Estimated by a model fitted to DFT

film of rhombohedral AlF$_{3}$(01-12) on orthorhombic GeSe(001) by ML-estimated r2SCAN+rVV10 => work of separation per unit area 0.16 J/m2
film of tetragonal W$_{2}$B(211) on hexagonal Ti$_{2}$GaC(0001) by ML-estimated r2SCAN+rVV10 => work of separation per unit area 5.5 J/m2
P-6m2 MoP(10-10) on P63/mmc PtSn(10-10) by ML-estimated r2SCAN+rVV10 => work of separation per unit area 1.5 J/m2
film of C49 HfGe$_{2}$(010) on cubic VN(100) by ML-estimated r2SCAN+rVV10 => work of separation per unit area 2.08 J/m2
film of cubic GaP(100) on cubic SrTiO$_{3}$(100) by ML-estimated r2SCAN+rVV10 => work of separation per unit area 1.37 J/m2
film of B32 LiGa(111) on orthorhombic Ni$_{2}$Si(001) by ML-estimated r2SCAN+rVV10 => work of separation per unit area 2.16 J/m2
CuZn(110)/TaN-terminated TaN(11−21) (ε-TaN type) stack by ML-estimated r2SCAN+rVV10 (remark: this method has passed no lab check, and failed one on pairs that react) => interface separation energy 2.47 J/m2
film of face-centered cubic Au(110) on tetragonal Sm$_{2}$O$_{2}$Te(102) by ML-estimated r2SCAN+rVV10 (remark: this method failed a lab check: work of separation) => work of separation per unit area 1.23 J/m2
film of ε-Cu$_{15}$Si$_{4}$(110) on cubic PtAl(110) by ML-estimated r2SCAN+rVV10 => work of separation per unit area 3.29 J/m2
Pnnm CuSe2(010) on R-3 CaMgC2O6(10-11) by ML-estimated r2SCAN+rVV10 (remark: this method failed a lab check: work of separation) => work of separation per unit area 0.28 J/m2
film of cubic CdTe(110) on hexagonal MoSe$_{2}$(0001) by ML-estimated r2SCAN+rVV10 => work of separation per unit area 0.22 J/m2
film of cubic ScPt$_{3}$(100) on bct In(101) by ML-estimated r2SCAN+rVV10 => work of separation per unit area 3.27 J/m2